Machine-learning estimates, not calculations

Q: What does ML-predicted DFT-HSE06 give for Cl_i–Ge_Si in Si?
A: The binding energy (energy released on pairing) for Ge_Si^{0} + Cl_i^{0} → (Ge_Si-Cl_i)^{0} is -0.05 eV.

Q: What does ML-predicted DFT-HSE06 give for O_C–Cu_Si in 4H-SiC?
A: The binding energy (energy released on pairing) for Cu_Si^{2-} + O_C^{2+} → (Cu_Si-O_C)^{0} is 3.42 eV.

Q: What does ML-DFT-HSE06 give for Cl_i–V_N in AlN?
A: The binding energy (energy released on pairing) for V_N^{+} + Cl_i^{0} → (V_N-Cl_i)^{+} is 2.09 eV.

Q: What does ML-DFT-HSE06 give for V_Zn–O_Zn in ZnO?
A: The binding energy (energy released on pairing) for O_Zn^{0} + V_Zn^{2-} → (O_Zn-V_Zn)^{2-} is 0.81 eV.

Q: What does ML-DFT-HSE06 give for C_i–Se_N in sinoite (Si2N2O)?
A: The binding energy (energy released on pairing) for Se_N^{+} + C_i^{2+} → (Se_N-C_i)^{3+} is -1.56 eV.

Q: What does estimated DFT-HSE06 give for C on O's site next to K on Si's site in α-quartz SiO2 (P3221)?
A: The binding energy (energy released on pairing) for C_O^{2+} + K_Si^{0} → (C_O-K_Si)^{2+} is 8.33 eV.

Task: estimate the surrogate DFT-HSE06 result for Sn_Zr–Ga_Zr in monoclinic ZrO2 (No. 14).
Answer: binding energy (energy released on pairing) for Fermi level at the conduction band minimum 0.04 eV

Task: estimate the ML-predicted DFT-HSE06 result for Ga_Ti–B_Ti in rutile TiO2 (No. 136).
Answer: binding energy (energy released on pairing) for B_Ti^{+} + Ga_Ti^{0} → (B_Ti-Ga_Ti)^{+} 0.78 eV

Task: estimate the ML-predicted DFT-HSE06 result for Zr_Ga–P_N in GaN.
Answer: binding energy (energy released on pairing) for P_N^{0} + Zr_Ga^{+} → (P_N-Zr_Ga)^{+} -0.21 eV

Q: What does ML-DFT-HSE06 give for B on Si's site next to Sn on Si's site in β-Si3N4 (P63/m)?
A: The binding energy (energy released on pairing) for B_Si^{-} + Sn_Si^{2-} → (B_Si-Sn_Si)^{3-} is -0.59 eV.

Q: What does estimated DFT-HSE06 give for Cr_i–Mg_C in diamond (C)?
A: The binding energy (energy released on pairing) for Mg_C^{0} + Cr_i^{+} → (Mg_C-Cr_i)^{+} is 5 eV.

Q: What does estimated DFT-HSE06 give for P_Hf–Ca_Hf in monoclinic HfO2?
A: The binding energy (energy released on pairing) for neutral defects is 3.81 eV.